crystalline MgScN2 gate on amorphous Al2O3
functional: ML-DFT-r2SCAN
remark: a learned potential made the glass; this method failed a lab check
effective work function: 3.7 eV

Cr2Mn4Al3C3 (C2/c)
functional: ML-DFT-r2SCAN
shear modulus G: 113 GPa

Ti3Ir gate on amorphous ZrO2, interfacial oxygen 4.5 nm⁻²
functional: ML-DFT-r2SCAN
remark: a learned potential made the glass; this method failed a lab check
effective work function: 3.7 eV

Rb2CdPd2O6 (P-4m2)
functional: ML-DFT-r2SCAN
me*: 1.8 m_0

K3VSeS3 (Pnma)
functional: ML-r²SCAN+rVV10
predicted bandgap energy: 1.7 eV

SrAg3Au2 (P6/mmm)
functional: ML-DFT-r2SCAN
B0: 81 GPa

Sc5Ni4Cu (P4/mmm)
functional: ML-DFT-r2SCAN
predicted bandgap energy: 0.0 eV

Mo(111)/arsenene monolayer contact
functional: ML-r²SCAN+rVV10 with HSE06 band edges
remark: this method failed a lab check
φBn: 1.1 eV

Y3MgInS7 (P63)
functional: ML-DFT-HSE06
high-frequency dielectric constant: 6.0

LuTi on amorphous HfO2 with 2 O/nm² between them
functional: ML-DFT-r2SCAN
remark: a learned potential made the glass
unrelaxed interfacial separation energy per unit area: 4.2 J m-2

Ba3Sr2TiO12 (P1)
functional: ML-r²SCAN+rVV10
predicted bandgap energy: 3.0 eV

InGa2AlO6 (P21/m)
functional: ML-PBEsol+U
high-frequency dielectric constant: 4.0